Calculated results with some random noise added

Crystal & Symmetry & Case & Functional & Remark & Result \\
\hline
monoclinic HfO2 & P21/c & Sc on Hf's site next to W on Hf's site & approximate HSE06 hybrid DFT & some electrons of W_Hf(-3) may be the host's own & complex binding energy (Fermi energy at the conduction band edge, positive = bound) -0.59 eV \\
zinc-blende CSi & - & interstitial H atom adjacent to B incorporated on the C sublattice (H$_{i}$–B$_{C}$) & approximate HSE06 hybrid DFT & - & complex binding energy (B$_{C}^{0}$ + H$_{i}^{+}$ -> (B$_{C}$-H$_{i}$)$^{+}$, positive = bound) 1.08 eV \\
monoclinic Ga$_{2}$O$_{3}$ & - & Sn incorporated on the Ga sublattice adjacent to S incorporated on the O sublattice (Sn$_{Ga}$–S$_{O}$) & approximate HSE06 hybrid DFT & S_O–Sn_Ga(+5) may not be converged; S_O(+4) may not be converged; the host may rearrange around S_O(+4) & complex binding energy (Fermi level at the host's own trapped hole's level, positive = bound) -2.09 eV \\
HfO$_{4}$Zr & Pc, No. 7 & interstitial H atom adjacent to Ti incorporated on the Hf sublattice (H$_{i}$–Ti$_{Hf}$), ordered alloy phase & approximate HSE06 hybrid DFT & - & complex binding energy (Fermi energy at mid-gap, positive = bound) 0.2 eV \\